Estimated by a model fitted to DFT

face-centered cubic gold (110) on a trigonal dititanium oxide (101̄0) substrate / ML-estimated r2SCAN+rVV10 / ideal work of separation: 4 J m-2
Ga(010) on MoSi2(101) (molybdenum disilicide structure) / ML-estimated r2SCAN+rVV10 (remark: this method has passed no lab check, and failed one on pairs that react) / ideal work of separation: 2.34 J m-2
cubic Mo₃Ga (110) on an orthorhombic strontium pyroniobate (010) substrate / ML-estimated r2SCAN+rVV10 (remark: this method failed a lab check: work of separation) / ideal work of separation: 1.82 J m-2
413 MAX phase AlTi₄N₃ (0001) on a rhombohedral RbErO₂ (101̄4) substrate / ML-estimated r2SCAN+rVV10 (remark: this method failed a lab check: work of separation) / ideal work of separation: 1.55 J m-2